Estimated by a model fitted to DFT

When Lu migration by the interstitial mechanism in ZnTe (F-43m) (zinc-blende, charge +3) is calculated with ML-DFT-r2SCAN, the migration barrier is 1.33 eV.

We ran estimated DFT-HSE06 on migration of the palladium interstitial in diamond-cubic silicon (charge state +1) and found that its migration barrier is 0.28 eV.

When migration of the chromium interstitial in fluorite-type calcium fluoride (charge state +1) is calculated with estimated DFT-r2SCAN, the migration barrier is 1.7 eV.

We ran surrogate DFT-HSE06 on C migration by the vacancy mechanism in ZrSiO4 (I41/amd) (zircon-type, on O's site, paired with a vacancy of O, charge 0) and found that its migration barrier is 2.25 eV.

We ran ML-estimated DFT-r2SCAN on migration of the hafnium interstitial in zinc-blende indium phosphide (charge state 0) and found that its migration barrier is 1.33 eV.

When migration of the manganese interstitial in ordered zinc-blende Si0.5Ge0.5 (charge state +3) is calculated with surrogate DFT-r2SCAN, the migration barrier is 0.89 eV.

We ran ML-predicted DFT-r2SCAN on the arsenic–vacancy pair moving on the oxygen sublattice in θ-alumina (charge state -1) and found that its migration barrier is 4.14 eV.

We ran ML-predicted DFT-r2SCAN on Zn migration by the vacancy mechanism in SiC (F-43m) (3C, on Si's site, paired with a vacancy of Si, charge +2) and found that its migration barrier is 4.66 eV.

When migration of the silver interstitial in wurtzite gallium nitride (charge state +1) is calculated with ML-DFT-r2SCAN, the migration barrier is 0.76 eV.

We ran surrogate DFT-r2SCAN on migration of the strontium interstitial in hexagonal lanthanum oxide (charge state +2) and found that its migration barrier is 1.49 eV.

We ran surrogate DFT-HSE06 on Ta migration by the interstitial mechanism in MoS2 (P63/mmc) (bulk 2H, charge +2) and found that its migration barrier is 1.67 eV.

When Se migration by the vacancy mechanism in HfSiO4 (I41/amd) (zircon-type, on O's site, paired with a vacancy of O, charge +2) is calculated with ML-predicted DFT-HSE06, the migration barrier is 3.13 eV.